Machine-learning estimates, not calculations

SiC (space group No. 186), Mg_i diffusion, 4H, +2 charge state
functional: estimated r2SCAN
migration barrier: 2.45 eV

ZnSe (space group F-43m), Sn migration by the interstitial mechanism, zinc-blende, charge +4
functional: surrogate r2SCAN
migration barrier: 1.71 eV

HfO2 (space group No. 29), vacancy-mediated Be diffusion on the Hf sublattice, polar orthorhombic, -6 charge state
functional: estimated r2SCAN
migration barrier: 1.91 eV

ZrO2 (space group No. 137), C_i diffusion, tetragonal, +4 charge state
functional: ML-estimated HSE06
migration barrier: 1.4 eV